Estimated by a model fitted to DFT

When O on Si's site next to Zn on Si's site in c-Si is calculated with estimated HSE06, the binding energy with pair and constituents neutral is 3.04 eV.